crystal  symmetry  case  functional  remark  transition level above valence band (0/-1) [eV]
Ga3LaCaS7  P2_1  N dopant on a S site  ML-DD-RSH-CAM  further charges may be stable  0.80
Ba4YBiO7  P21/c  interstitial O  ML-r²SCAN with HSE06 band edges  further charges may be stable  0.98
Ag2InAlSeS3  P1  Li on In's site  ML-hybrid DFT (HSE06)  further charges may be stable  0.40
ordered CdSe0.75S0.25  Pmn2_1  S vacancy  ML-hybrid DFT (HSE06)  further charges may be stable  2.04
AlTaO4  Pbcn  N on O's site  ML-r²SCAN with HSE06 band edges  further charges may be stable  2.14
C24H32Br6N4Pb  P-1  N on the C site  ML-r²SCAN with HSE06 band edges  further charges may be stable  1.30
Ba3Y2O6  I4/mmm  Ca on Y's site  ML-r²SCAN with HSE06 band edges  further charges may be stable  0.76
CsK2HoP2O8  P-3m1  Zr dopant on a Ho site  ML-r²SCAN with HSE06 band edges  further charges may be stable; 4f levels left out  6.43
Rh2SrSe4  R-3m  Cr dopant on a Sr site  ML-hybrid DFT (HSE06)  further charges may be stable  0.71
InPt2Ti2Si  Pm  Si vacancy  ML-r²SCAN with HSE06 band edges  further charges may be stable  0.57
ZnHf2O5  Pbam  Nb on Hf's site  ML-r²SCAN with HSE06 band edges  further charges may be stable  4.37
PdS  P42/m  N on S's site  ML-hybrid DFT (HSE06)  further charges may be stable  0.67